Properties predicted by machine learning for materials that may not exist (not first-principles results):

We ran ML-r²SCAN+U+rVV10 on GaVKBr2Cl5 (C2/m) and found that its estimated energy gap is 1.6 eV.
We ran ML-HSE on KAlF4 (P4/mmm) and found that its estimated energy gap is 9.4 eV.